Surrogate-model predictions

| Crystal | Functional | Remark | Ideal work of separation [J/m^2] |
|---|---|---|---|
| Tl(0001) on LaOBr(001) (matlockite structure) | estimated r2SCAN+rVV10 | this method failed a lab check: a work of adhesion's change between two substrates | 0.33 |
| R-3m BaTiF6 (10-10)/P-3m1 CaCd2P2 (0001) | estimated r2SCAN+rVV10 | - | 0.33 |
| I4/mcm Ta2Ni (110)/Fm-3m Ag (110) | estimated r2SCAN+rVV10 | - | 3.45 |
| Im-3m W(110) on Pm-3m TbHg(111) | estimated r2SCAN+rVV10 | - | 3.35 |
| Fm-3m Pt (111)/P21/m Ir4Si5 (100) | estimated r2SCAN+rVV10 | - | 3.53 |
| Cr(110) on RuO2(100) (rutile structure) | estimated r2SCAN+rVV10 | this method has passed no lab check, and failed one on pairs that react | 4.41 |
| Pm-3n V3Ge (111)/R-3m Bi (0001) | estimated r2SCAN+rVV10 | - | 1.98 |
| Pm-3m TaIr3 (100)/R-3m Ba3As2O8 (01-12) | estimated r2SCAN+rVV10 | this method failed a lab check: work of separation | 1.2 |
| R-3m As (0001)/Cmce FeSi2 (110) | estimated r2SCAN+rVV10 | this method failed a lab check: work of separation | 1.13 |
| Pm-3m ZrIr3(111) on Pa-3 PdSb2(100) | estimated r2SCAN+rVV10 | - | 2.57 |
| P6/mmm YCo5(11-21) on F-43m CdTe(110) | estimated r2SCAN+rVV10 | this method failed a lab check: work of separation | 1.79 |
| P63/mmc MoS2(0001) on R-3 YI3(0001) | estimated r2SCAN+rVV10 | - | 0.21 |
| Cmc21 BaMgF4 (010)/Cc Cu2GeSe3 (010) | estimated r2SCAN+rVV10 | - | 0.41 |
| P-6m2 WN (0001)/F-43m AlSb (111)A | estimated r2SCAN+rVV10 | this method failed a lab check: work of separation | 3.14 |
| P4/mmm FePd(001) on P4/nmm BiOCl(001) | estimated r2SCAN+rVV10 | this method failed a lab check: work of separation | 1.08 |
| P63/mcm Ta5N6 (0001)/F-43m ZnTe (111)B | estimated r2SCAN+rVV10 | this method failed a lab check: work of separation | 1.88 |
| P42/mnm IrO2 (100)/I4/mmm NbGa3 (001) | estimated r2SCAN+rVV10 | - | 3.32 |
| R-3m Sb2Te3(0001) on Fm-3m Cs2PtCl6(111) | estimated r2SCAN+rVV10 | - | 0.24 |
| Pnma ZrPtGe (100)/P-6m2 LiPd (10-11) | estimated r2SCAN+rVV10 | - | 2.9 |
| Pm-3m TiIr3 (111)/Fm-3m Pd (111) | estimated r2SCAN+rVV10 | - | 4.97 |
| P-3m1 SiTe2 (0001)/Pnma Ca3SiO (100) | estimated r2SCAN+rVV10 | this method failed a lab check: work of separation | 1.27 |
| Ba (110) on PbWO4 (001) (scheelite type) | estimated r2SCAN+rVV10 | this method failed a lab check: a work of adhesion's change between two substrates | 1.26 |
| CuZn (110) on Sn-terminated SrSnO3 (010) (orthorhombic perovskite type) | estimated r2SCAN+rVV10 | this method failed a lab check: a work of adhesion's change between two substrates | 1.56 |
| P4/mmm CoPt(100) on Pm-3n V3Sn(110) | estimated r2SCAN+rVV10 | - | 5.69 |
| Pbcn Mo2C (010)/P4/mmm MnIr (110) | estimated r2SCAN+rVV10 | - | 4.37 |
| Fm-3m Rh2P(111) on R-3m PdCoO2(01-12) | estimated r2SCAN+rVV10 | - | 1.88 |
| Pnma Ni2Ge (101)/I4/mmm Pa (110) | estimated r2SCAN+rVV10 | - | 3.96 |
| Fd-3m TiW (100) [bcc (100)]/P42/nmc HfO2 (001) | estimated r2SCAN+rVV10 | this method failed a lab check: work of separation | 2.35 |
| Pnnm CuSe2(010) on Pnma SrV2O6(001) | estimated r2SCAN+rVV10 | this method failed a lab check: work of separation | 0.39 |
| R-3m Ba3V2O8 (01-12)/F-43m AlP (110) | estimated r2SCAN+rVV10 | - | 1.26 |
| C2/m Ni3Sn4 (20-1)/P21/m Ta2Se3 (10-1) | estimated r2SCAN+rVV10 | - | 0.69 |
| P63/mmc InGaO3 (0001)/P63/mmc CuScO2 (10-10) | estimated r2SCAN+rVV10 | - | 1.71 |